Neural-network predictions (not simulated directly).

At the ML-r2SCAN+rVV10 level, phosphorene monolayer contacted by Al(110) shows a work per unit area to rigidly separate the interface of 0.93 J m-2.

At the ML-HSE06 with spin-orbit coupling where it matters, averaged at 300 K, over all directions level, Sc3BN4 (R-3) shows a direction-averaged hole mass from HSE06 of 0.85 mₑ.

According to ML-r²SCAN, the a-SiO2/a-HfO2 interface with Ba–Ho oxide interlayer (cation ratio 50:50) (remark: a learned potential made the glass; this method failed a lab check; the HfO2 is largely crystalline) has a ΔVt of -0.921 V.

At the ML-r2SCAN+rVV10 level, a (101)-oriented MgZrAs2 surface (I-42d) (from the bulk band edges) shows a VBM depth below vacuum of 4.81 eV.

According to ML-GW (G₀W₀@r2SCAN), HfTaAs3 (C2/c) has a predicted bandgap of 0.19 eV.

According to ML-HSE06, Zr(Nb) in Ge2NbO6 (P-1) (remark: further charges may be stable) has a (+/0) charge transition level above the VBM of 0.50 eV.

At the ML-r2SCAN+rVV10 with HSE06 band edges level, monolayer SnSe2 on Zn(0001) (remark: this method failed a lab check) shows a Schottky barrier height for electrons of 0.05 eV.

At the ML-r²SCAN level, Si0.53Sc0.44Ti0.03OxNy glass (N/(N+O) = 0.3) (remark: a learned potential made the glass) shows a ΔE_form of -2.64 eV per atom.